# Machine-learning estimates for materials that may not exist (not simulated directly)

[ML-r²SCAN] Ba2Na2In3SnAu2 (R-3m): plasma frequency = 3.2 eV